Estimates for ideal, clean interfaces

Crystal  Functional  Remark  Work of separation [J/m²]
cubic ZrIr3(100)/cubic AgBr(100) interface  ML-estimated r2SCAN+rVV10  this method failed a lab check: work of separation  1.83
InSe(0001) (P63/mmc)/hexagonal Zr2N2S(0001) interface  ML-estimated r2SCAN+rVV10  -  0.29
tetragonal Sn(100)/cubic LiZn(110) interface  ML-estimated r2SCAN+rVV10  -  1.44
Mo(110) bonded to Cu2O(111)  ML-estimated r2SCAN+rVV10  this method failed a lab check: a work of adhesion's change between two substrates  3.01
tetragonal ZrAl3(001)/tetragonal IrO2(110) interface  ML-estimated r2SCAN+rVV10  -  4.17
Ni(001) bonded to WO2(111)  ML-estimated r2SCAN+rVV10  this method has passed no lab check, and failed one on pairs that react  2.42
Cu(001) bonded to LaOCl(001)  ML-estimated r2SCAN+rVV10  this method failed a lab check: a work of adhesion's change between two substrates  0.53
tetragonal Mo2N(101)/cubic Mo(110) interface  ML-estimated r2SCAN+rVV10  -  5.22
tetragonal Zr5Te4(110)/cubic La2O3(110) interface  ML-estimated r2SCAN+rVV10  this method failed a lab check: work of separation  1.08
I4/mmm TiH2(101) on P-6m2 WC(10-10)  ML-estimated r2SCAN+rVV10  -  3.57
cubic CdS(110)/cubic Sc4C3(110) interface  ML-estimated r2SCAN+rVV10  -  1.97
I4/m Ti4O5(100) on Cmcm TaB(010)  ML-estimated r2SCAN+rVV10  -  3.62
Pmmn Cu3Al(100) on Pna21 MgSiN2(100)  ML-estimated r2SCAN+rVV10  this method failed a lab check: work of separation  1.94
tetragonal Cu2CdSnTe4(001)/tetragonal ZnIn2Te4(001) interface  ML-estimated r2SCAN+rVV10  -  0.94
hexagonal NbN(10-10)/rhombohedral Ti8C5(01-12) interface  ML-estimated r2SCAN+rVV10  -  2.48
tetragonal Co2B(110)/cubic YAg(110) interface  ML-estimated r2SCAN+rVV10  -  3.92
Pm-3m YPd3(110) on R3m BaTiO3(11-20)  ML-estimated r2SCAN+rVV10  this method failed a lab check: work of separation  2.02
tetragonal WSi2(001)/orthorhombic AlInN2(010) [wurtzite (10-10)] interface  ML-estimated r2SCAN+rVV10  this method failed a lab check: work of separation  3
Al(111) bonded to SnO(001)  ML-estimated r2SCAN+rVV10  this method failed a lab check: a work of adhesion's change between two substrates  0.54
rhombohedral NaHF2(11-20)/trigonal GaPO4(10-10) interface  ML-estimated r2SCAN+rVV10  -  1.14
orthorhombic ZrGe(110)/tetragonal LaOBr(001) interface  ML-estimated r2SCAN+rVV10  this method failed a lab check: work of separation  0.47
Fm-3m Au(111) on P63/mmc PtSb(10-11)  ML-estimated r2SCAN+rVV10  -  1.93
cubic Ir(100)/tetragonal CoPt(101) interface  ML-estimated r2SCAN+rVV10  -  4.83
tetragonal WB(001)/cubic Ag(100) interface  ML-estimated r2SCAN+rVV10  -  2.5
Fm-3m Al(111) on Im-3m Fe(111)  ML-estimated r2SCAN+rVV10  -  4.36
W(110) (Im-3m)/cubic Ag(100) interface  ML-estimated r2SCAN+rVV10  -  3.14
orthorhombic YGe(001)/rhombohedral Mo3Te4(10-11) interface  ML-estimated r2SCAN+rVV10  -  1.22
hexagonal Ti(0001)/monoclinic Ba2ZnO3(010) interface  ML-estimated r2SCAN+rVV10  this method failed a lab check: work of separation  1.33
Fm-3m LaH2(111) on Fm-3m Co(100)  ML-estimated r2SCAN+rVV10  -  2.54
tetragonal Fe2B(101)/cubic LiF(100) interface  ML-estimated r2SCAN+rVV10  this method failed a lab check: work of separation  0.38
P4/mbm Nb3B2(100) on Immm Ti3B4(001)  ML-estimated r2SCAN+rVV10  -  4.02
orthorhombic SrSn(001)/cubic CoSi2(111) interface  ML-estimated r2SCAN+rVV10  -  1.62